Surrogate-model predictions for real and hypothetical materials (not first-principles results):

Calculations on a Va_Sr^× center in ordered SrCd0.5Zn0.5OS in P3m1 (strontium chemical potential at its upper limit) with ML-r²SCAN yield an energy of formation of 8.50 eV. Calculations on L12 Fe3Ge with ML-r²SCAN, quasi-harmonic to first order yield a mean linear thermal expansion coefficient at 300 K from r2SCAN of 12.4 ×10⁻⁶ K⁻¹. Calculations on AgMg2Li3Ge2Se8 in R3m with ML-r²SCAN yield a r2SCAN electronic dielectric constant of 6.31. With ML-PBEsol+SOC, we obtain for AuPt3 in Pm-3m a room-temperature resistivity of 12.3 uOhm cm.